ML estimates for possibly hypothetical materials:

C₈H₇SiNO₅ (P-1) by ML-r2SCAN+rVV10 -> tensile modulus 20.6 GPa
S₃Sc₆Se₂Te (C2/m) by ML-r²SCAN -> C_abs/V of a small sphere in water (700–1350 nm) 8.23 μm²/μm³
SrHfO₃ (010) on top of GaSb (110) by ML-r2SCAN+rVV10 with HSE06 band edges -> conduction band offset of the film with respect to the substrate 1.84 eV
AuGe₂Rh₄Si₂Y (P-3m1) by ML-r²SCAN -> elastic tensor component C11 280 GPa
CuS on F-terminated diamond(110) by ML-r2SCAN with HSE06 band edges (remark: this method failed a lab check) -> p-type SBH 4.26 eV
RbGe2TcP3 (Pmc21) by ML-r2SCAN+rVV10 -> splitting between the lowest and second-lowest conduction bands 0.07 eV
lanthanum molybdenum oxide (La₅Mo₂O₁₂) (Pmn2₁) by ML-r2SCAN+U and HSE06 -> hydrostatic d coefficient magnitude 0.95 pC/N
Ag₂BaS₃TeZr (P1) by ML-HSE06 -> estimated E_gap with SO coupling 1.55 eV
silver thorium fluoride (Ag₂ThF₆) (P321), (01-11) slab by ML-r²SCAN -> estimated surface electronic gap 2.77 eV
CaHf2Pd3 (P4/mmm) by ML-r²SCAN -> absorptive part ε_2 of the interband dielectric function averaged from 800 to 2500 nm 30.5
bismuth strontium vanadium oxide (Bi₄Sr₃V₂O₁₄) (P-1) by ML-r²SCAN -> Weiss temperature θ_W -10 K
Al₉Ga₆Mo₃Os₃V₂ (P1) by ML-r²SCAN -> visible light transmittance of a 10 nm film 21.4 %
Mg₂TiAu₄ intermetallic (I4/mmm) by ML-r²SCAN -> wavelength of the dip in R(λ) 578 nm
LaNbO₄ (010) on top of SrSe (100), coincidence cell 2 by ML-r2SCAN+rVV10 with HSE06 band edges -> conduction band offset of the film with respect to the substrate -0.47 eV
Fe (110) on B-terminated TiB₂ (0001) (aluminium diboride type) by ML-r2SCAN+rVV10 (remark: this method failed a lab check) -> min(W_sep, 2γ_metal) 5.6 J/m2
PdRhGa4 (P4/mmm) by ML-r²SCAN -> interband part of Im ε(ω) at a photon energy of 5 eV 6.65